Values estimated by a neural network for possibly hypothetical materials:

According to ML-r2SCAN with HSE06 band edges, the VPd2–H-terminated diamond(111) interface (remark: this method failed a lab check) has an electron barrier of 4.6 eV. According to ML-HSE06, Sr4GaAs3N4O8 (P-1, triclinic) has an electronic permittivity of 3.3. According to ML-r²SCAN, a (112)-oriented LaCu6Ga6 surface (Immm, orthorhombic) has a surface energy of 1.2 J/m2. According to ML-r²SCAN, the (111) surface of Pt3Zn5 (Cmmm) has an adsorption energy of H by r2SCAN of -0.4 eV.